Machine-learning estimates for possibly hypothetical materials (not calculations).

When Sr5Y2Ga3B5O15F10 in P63/m is calculated with ML-DFT-r2SCAN, the electronic contribution to the dielectric constant is 2.77.
When hexagonal As<sub>3</sub>Ca<sub>5</sub>(0001) in #193 is calculated with ML-DFT-r2SCAN, the vacuum work function is 2.11 eV.
We ran ML-r²SCAN+rVV10 with HSE06 band edges on a Na dopant on a Ca site in monoclinic Al<sub>2</sub>Ba<sub>2</sub>CaP<sub>4</sub> in #12 (optimal growth conditions for forming the defect) (remark: further charges may be stable) and found that its formation energy for E<sub>F</sub> in the middle of the band gap is 0.67 eV.
We ran ML-r²SCAN+rVV10 with HSE06 band edges on C2/m Al2O3(100) on I41/a SrWO4(001) and found that its valence band offset E<sub>v</sub>(film) − E<sub>v</sub>(substrate) is 0.98 eV.
We ran ML-r²SCAN+rVV10 on amorphous Se<sub>39</sub>P<sub>32</sub>Te<sub>29</sub> (remark: a learned potential made the glass) and found that its mass density is 4.35 g/cm3.
We ran ML-r²SCAN with HSE06's shift on amorphous S<sub>76</sub>Ge<sub>19</sub>Si<sub>5</sub> (remark: a learned potential made the glass; this method failed a lab check) and found that its predicted optical gap E<sub>opt</sub> from Tauc extrapolation is 2.44 eV.
We ran ML-DFT-HSE06 on a Si dopant on an Al site in monoclinic Ag<sub>2</sub>Al<sub>2</sub>STe<sub>3</sub> in #5 (remark: further charges may be stable) and found that its (+/0) thermodynamic transition level above the valence band edge is 1.65 eV.
When orthorhombic Hf<sub>5</sub>NO<sub>17</sub>TaZn<sub>6</sub> in #47 is calculated with ML-DFT-r2SCAN, the electronic contribution to the dielectric constant is 4.43.
When the (101) surface of Hf4NbGe3 in I4/mcm is calculated with ML-DFT-r2SCAN, the vacuum work function is 3.83 eV.
When orthorhombic GeRuSe in #31 is calculated with ML-DFT-r2SCAN, the electronic contribution to the dielectric constant is 19.4.
When cubic CuNi<sub>24</sub>SnTi<sub>6</sub> in #225 is calculated with ML-DFT-r2SCAN, the ω<sub>p</sub> is 2.20 eV.
When hexagonal ScTe(0001) in #187 is calculated with an ML model of the study of adsorption in HSE06 (starting from r²SCAN's structures), the hybrid-DFT (HSE06) adsorption energy for *Cl is -2.89 eV.
When monoclinic Bi<sub>4</sub>Ca<sub>5</sub>LaSb<sub>3</sub>Sr<sub>4</sub> in #8 is calculated with ML-DFT-HSE06, the predicted E<sub>gap</sub> is 1.11 eV.
When BaSrIn8Se7S7 in R3m is calculated with ML-DFT-r2SCAN, the bulk modulus is 51.0 GPa.
When rhombohedral Ta<sub>3</sub>Te<sub>8</sub> in #148 is calculated with ML-DFT-HSE06, the predicted E<sub>gap</sub> is 0.00 eV.
When orthorhombic Li<sub>3</sub>Ni<sub>2</sub>O<sub>6</sub>Sb(1 0 3) in #70 (from the bulk band edges) is calculated with ML-r²SCAN+U, the ionization energy is 5.88 eV.
When the (103) surface of LaInSb2 in P4/nmm is calculated with ML-DFT-r2SCAN, the vacuum work function is 3.89 eV.
We ran ML-r²SCAN+rVV10 on triclinic BaMgS<sub>4</sub>SeSnSr<sub>2</sub> in #1 and found that its shear modulus μ is 21.8 GPa.
We ran ML-DFT-r2SCAN on the La_Cu + Cu_La antisite pair in orthorhombic CuLa<sub>3</sub> in #63 (charge: 0) and found that its site-exchange energy for two neighboring atoms is 1.74 eV.
We ran ML-DFT-r2SCAN on hexagonal Fe<sub>6</sub>MoTa<sub>2</sub> in #186 and found that its ω<sub>p</sub> is 2.51 eV.
When orthorhombic BFO(0 0 1) in #56 is calculated with ML-DFT-r2SCAN, the ionization energy is 9.44 eV.
We ran ML-r²SCAN with HSE06's shift on amorphous Ta<sub>2</sub>O<sub>5</sub>-SiO<sub>2</sub>-HfO<sub>2</sub> (molar ratio 34.2:51:14.8) (remark: a learned potential made the glass; this method failed a lab check) and found that its predicted optical gap E<sub>opt</sub> from Tauc extrapolation is 5.01 eV.
We ran ML-r²SCAN+rVV10 with HSE06 band edges on an O dopant on a Se site in monoclinic Ba<sub>2</sub>P<sub>2</sub>Se<sub>6</sub> in #14 (optimal growth conditions for forming the defect) (remark: further charges may be stable) and found that its formation energy for E<sub>F</sub> in the middle of the band gap is 0.54 eV.
We ran ML-r²SCAN with HSE06 band edges on a ZrCu<sub>5</sub> contact to 6H-SiC(000-1) (remark: this method failed a lab check) and found that its n-type SBH is 1.49 eV.
We ran ML-DFT-r2SCAN on a neutral Ga vacancy in Ba2Rh2Ga in R-3m (Ga-rich) and found that its formation energy is 2.49 eV.
We ran ML-DFT-r2SCAN on hexagonal CoN<sub>3</sub>Ru<sub>9</sub>Y in #194 and found that its shear modulus μ is 143 GPa.
When Mg interstitial migration in orthorhombic MgO<sub>3</sub>S in #62 (ion charge: 2, path: the easiest) is calculated with ML-HSE06 on a learned potential's paths, the migration barrier is 0.54 eV.
When the Al_Zr + Zr_Al antisite pair in cubic Al<sub>7</sub>N<sub>8</sub>Zr in #225 (charge: 0) is calculated with ML-DFT-r2SCAN, the site-exchange energy for two neighboring atoms is -1.16 eV.
We ran ML-r²SCAN+rVV10 on AlInMo2Pd2F16 in C2/m and found that its heat of formation is -2.54 eV per atom.
When hexagonal Bi<sub>2</sub>P(10-12) in #194 is calculated with ML-r²SCAN+rVV10, the E<sub>surf</sub> is 0.40 J/m^2.
We ran ML-DFT-r2SCAN on monoclinic Au<sub>8</sub>Ge<sub>6</sub>Ir<sub>9</sub>Sn<sub>8</sub>Zn in #12 and found that its room-temperature resistivity is 49 micro-ohm cm.
When a neutral Hf monovacancy in tetragonal HfO<sub>3</sub>Sr in #99 (under hafnium-rich conditions) is calculated with ML-DFT-r2SCAN, the formation energy is 16.25 eV.